These calculated values have been blurred a little, so none is exact

Task: estimate the approximate HSE06 hybrid DFT result for the vacancy-Sn pair (V_O–Sn_Hf) in monoclinic HfO₂.
Answer: (1-/0) CTL below the CBM 0.72 eV